compound; space group; system; theory; remark; result
1L arsenene on a Bi (0001) electrode; -; -; ML-r2SCAN+rVV10 with HSE06 band edges; this method failed a lab check; Φ_Bn 0.5 eV
cesium rubidium sodium fluoride Cs2RbNa3F6; C2/m; -; ML-r2SCAN; -; formation energy from the elements -2.9 eV per atom
Mg3V6Cr6In2B10; P-4m2; (114) surface; ML-r2SCAN; -; work function φ 4.2 eV
1L Bi2Te3 on a Pb (111) electrode; -; -; ML-r2SCAN+rVV10 with HSE06 band edges; this method failed a lab check; Φ_Bn -0.8 eV
KBr (110) with a Pb (111) overlayer; -; -; ML-r2SCAN+rVV10 with HSE06 band edges; -; Φ_Bn 2.4 eV
sodium copper telluride NaCuTe; P63/mmc; -; ML-r2SCAN; -; shear modulus 21 GPa
thallium indium oxide TlInO3; R-3; -; ML-r2SCAN; -; average linear thermal expansivity at room temperature 7 ppm/K
N12H18ClWO; P-1; -; ML-r2SCAN+rVV10; -; electron effective mass m* 12 m0
crystalline Ta3Ir/a-HfSiO4 interface, with 4.5 interfacial O atoms per nm²; -; -; ML-r2SCAN; "a learned potential made the glass; this method failed a lab check"; eWF 4.5 eV
1L BiOCl on a RuO2 (110) electrode; -; -; ML-r2SCAN+rVV10 with HSE06 band edges; this method failed a lab check; Φ_Bn 0.5 eV
ZnSe0.875Te0.125/Hg0.125Zn0.875Se on Zn0.1875Mg0.8125S(001); -; -; ML-HSE06 + spin-orbit coupling; this method failed a lab check; conduction-band offset (Hg0.125Zn0.875Se minus ZnSe0.875Te0.125) -0.4 eV
amorphous S61Y39 oxide; -; -; an ML model of a learned potential; -; mass density 3.7 g/cm³
Sc9Ti2Ga8Sb3Rh3; P-62m; -; ML-r2SCAN; -; resistivity ρ at 300 K 86 uOhm cm
BaMg3GeN4; I41/a; substitutional ruthenium impurity at the barium site; ML-DD-RSH-CAM; further charges may be stable; ε(0/-) − E_v 2.9 eV
a-(Ga0.92Al0.08)2O3; -; -; an ML model of a learned potential; -; mass density 4.2 g/cm³
a-ITZO (In:Zn:Sn = 52:28:20); -; -; ML-r2SCAN; a learned potential made the glass; static dielectric constant 15
PtGeO4; P63/m; -; ML-r2SCAN; without LO-TO splitting; maximum zone-center phonon frequency (no LO-TO splitting) 791 1/cm
amorphous Ir56Sr23Y11Si10 oxide; -; -; ML-r2SCAN with HSE06's shift; "a learned potential made the glass; this method failed a lab check"; predicted optical gap E_opt from Tauc extrapolation 3.8 eV
Nb2FePt6 intermetallic; C2/m; -; ML-r2SCAN; -; unscreened plasma frequency 3.0 eV
film of hexagonal WSe2 (0001) on cubic BeSe (110); -; -; ML-r2SCAN+rVV10 with HSE06 band edges; -; valence-band offset (WSe2 minus BeSe) 1.3 eV
W3MoSe2S6(0001) surface; P3m1; -; ML-r2SCAN+rVV10; -; ionization energy 5.4 eV
aluminium antimonide(100) surface; F-43m; from the bulk band edges; ML-r2SCAN+rVV10; -; ionization energy 5.2 eV
Sn3As2S6; P-3; -; ML-HSE06; -; predicted band gap 0.8 eV
MgZrAsP; I212121; hydrogen at an interstitial site; an ML model of the study of a defect (r2SCAN, against HSE06's band edges); further charges may be stable; defect formation energy at mid-gap under the most favorable growth conditions 1.0 eV
junction between Ga0.75In0.25P and Sn, strained to InP (001); -; -; ML-HSE06 + spin-orbit coupling; this method failed a lab check; conduction-band offset (Sn minus In0.25Ga0.75P) 0.1 eV
1L h-BN on a Pd (100) electrode; -; -; ML-r2SCAN+rVV10; -; work of adhesion W_adh for rigid separation 0.6 J/m2
calcium monoaluminate; P21/m; substitutional lithium impurity at the calcium site, in the growth limit that most favours this defect; ML-r2SCAN with HSE06 band edges; further charges may be stable; midgap formation energy 0.0 eV
amorphous Ta-doped SiO2 (18 cation % Ta); -; -; ML-r2SCAN with HSE06's shift; "a learned potential made the glass; this method failed a lab check"; predicted optical gap E_opt from Tauc extrapolation 5.6 eV
1L ZrS3 on a TaC (100) electrode; -; -; ML-r2SCAN+rVV10 with HSE06 band edges; this method failed a lab check; Φ_Bn 0.0 eV
amorphous Mg/Al-doped GeO2 (10 cation % Mg and 8 cation % Al); -; -; ML-r2SCAN with HSE06's shift; "a learned potential made the glass; this method failed a lab check"; predicted optical gap E_opt from Tauc extrapolation 4.4 eV
yttrium bismuth telluride Y9Bi2Te8; Cm; -; ML-r2SCAN+rVV10; -; K_0 58 GPa
Fm-3m Pt(110) on P-4m2 Ga2AsP(112) [zincblende (110)]; -; -; ML-r2SCAN+rVV10 with HSE06 band edges; this method failed a lab check; Φ_Bn 1.1 eV